CaN4NiTa2 (Cmcm, #63) | ML-r²SCAN | formation energy per atom: -1.1 eV atom⁻¹
Al0.875Ga0.125As0.6875P0.3125/Si interface, strained to Si0.4375Ge0.5625 (001) | ML-HSE06 + SOC (remark: this method failed a lab check) | Ev(Al0.875Ga0.125As0.6875P0.3125) - Ev(Si): -0.4 eV
BiGe5Te10 (P4/nbm, #125) | ML-r²SCAN | predicted Eg: 0.0 eV
As2Cs2O7Tl2 (I-42d, #122) | ML-r²SCAN | valence-band hole effective mass: 5 m_0
CaPd50Re9 (P-62m, #189) | ML-GGA-PBEsol | predicted Eg: 0.0 eV
Mg6Ir2Cu (R3m) | ML-r²SCAN | predicted Eg: 0.0 eV
Ga3O12Sc2Y3 (Ibca, #73) | ML-r²SCAN | shear modulus: 81 GPa
O13SrTi5V2 (P21/c, #14), neodymium-on-strontium substitution | an ML model of the study of a defect (r2SCAN, against HSE06's band edges) (remark: further charges may be stable) | defect formation enthalpy at mid-gap EF under the growth conditions most favourable to the defect: -0.1 eV
Rh3Be/a-HfO2 gate stack, interfacial oxygen 2 nm⁻² | ML-r²SCAN (remark: a learned potential made the glass) | work of separation W_sep without relaxation: 2.5 J m⁻²
P-3m1 La2O3(01-11) on C2/c SrAl4O7(110) | ML-r2SCAN+rVV10 with HSE06 band edges | Ev(La2O3) - Ev(SrAl4O7): 0.6 eV
a-In19Sb9Te72 | ML-r2SCAN+rVV10 (remark: a learned potential made the glass) | density ρ: 5.8 g/cm^3
Hf2Pt3 (P-31m) | ML-r²SCAN | plasma frequency: 3.7 eV